This document contains no calculations or measurements, only machine-learned estimates of what each named method would give. Some random noise has been added.

Next is a layer of Sb(0001) on a substrate of Re-terminated ReB₂(0001) with 3.4 C atoms per square nanometre sandwiched between them (remark: not checked against measurements), where estimated r2SCAN puts the relaxed work of separation (impurity left on the energetically preferred surface) at 1.3 J m-2.
Turning to the Ni(111)-on-baddeleyite-structured HfO₂(001) interface carrying 2.5e14 atoms/cm² of N (remark: this method failed a lab check: a work of adhesion's change between two substrates), the estimated r2SCAN+rVV10 work of separation amounts to about 1.2 J m-2.
If estimated r2SCAN is used for the interface between Ru(0001) and Al₂SiO₅(001) containing N impurities at 4.9e14 cm⁻² (remark: not checked against measurements), the resulting work of adhesion (energy per area to part the interface into relaxed surfaces, leaving the impurity where the energy is lower) is about 0.72 J m-2.
The predicted interfacial work of separation (both surfaces relaxed, impurity retained by the one that binds it more strongly) for the Pb(001)/TaSi₂(101̄1) interface after the addition of 1.3e15 N atoms per square centimetre (remark: this method has passed no lab check, and failed one on pairs that react), using estimated r2SCAN+rVV10, is 0.5 J m-2.
Next is Cr(110) in contact with LiTaO₃(101̄0) across an interface containing a sheet density of 1.2e15 H atoms per cm² (remark: not checked against measurements), where estimated r2SCAN puts the work of separation (relaxed separated slabs minus the joined interface, per unit area, with the impurity on its preferred side) at about 0.7 J m-2.
Checked the estimated r2SCAN relaxed separation work for the Sn(100)-on-HfC(001) interface carrying O at 0.42 monolayer coverage (remark: not checked against measurements) and got 1.0 J m-2.
The value we adopt for the estimated r2SCAN+rVV10 work of adhesion (energy per area to part the interface into relaxed surfaces, leaving the impurity where the energy is lower) of NiAl(110) on NiSi₂(110) with a sheet density of 8.8e14 Cr atoms per cm² where the two meet (remark: this method has passed no lab check, and failed one on pairs that react) is 3.0 J m-2.
Estimated r2SCAN predicts the work of separation for an interface holding C at an areal density of 11.8 nm^-2 between TiN(001) and VB(101) (remark: not checked against measurements) to be 0.7 J m-2.
According to estimated r2SCAN, the relaxed work of separation (impurity left on the energetically preferred surface) for the Fe(110)/Pd-terminated PdCoO₂(0001) stack with Mn at a coverage of 0.75 ML between the layers (remark: not checked against measurements) equals 4.6 J m-2.
Our estimated r2SCAN estimate of the relaxed work of separation for Ru(0001) in contact with Nb₂O₅(111) across an interface containing 11.9 atoms of N per square nanometre (remark: not checked against measurements) is 0.1 J m-2.
If you need the work of separation (relaxed separated slabs minus the joined interface, per unit area, with the impurity on its preferred side) for the interface between Os(0001) and B-terminated ScB₂(0001) containing 10.0 atoms of Al per square nanometre (remark: this method has passed no lab check, and failed one on pairs that react), estimated r2SCAN+rVV10 gives about 4.4 J m-2.
System: the CuPd(110)/WO₃(010) stack with 6.3 H atoms per square nanometre between the layers (remark: not checked against measurements); functional: estimated r2SCAN; relaxed work of separation (cost per unit area of detaching the film, with the impurity on the more favourable face): 0.4 J m-2.
For reference, the estimated r2SCAN+rVV10 relaxed interfacial work of separation for a layer of Ni(111) on a substrate of SnO₂(110) with 0.24 ML of H sandwiched between them (remark: this method failed a lab check: a work of adhesion's change between two substrates) is 1.49 J m-2.
